# Approximate values from a learned model for materials that may not exist (not simulated directly)

MgBaTe2 (I-42d) was studied in ML-r²SCAN and r²SCAN+rVV10, where its static permittivity equals 12.2.
potassium manganese chloride (P21/c) was studied in ML-r²SCAN+U and HSE06, where its static permittivity equals 7.3.
Ga2ZrO6 (P-31m) was studied in ML-DFT (r2SCAN), where its static permittivity equals 27.2.
Within ML-DFT (r2SCAN), K6Tl6Cr3PtO20 (C2) is found to have a static permittivity of 13.3.
Within ML-r²SCAN+rVV10, RbBiTe2 (P63/mmc) is found to have a static permittivity of 28.3.
LiCaNbO4 (P31c) was studied in ML-DFT (r2SCAN), where its static permittivity equals 10.4.
Within ML-r²SCAN, with HSE06's ε∞, Li3Ta4O12 (P1) is found to have a static permittivity of 43.2.
ScAl2MoO6 (P-3m1) was studied in ML-r²SCAN+U and HSE06, where its static permittivity equals 11.2.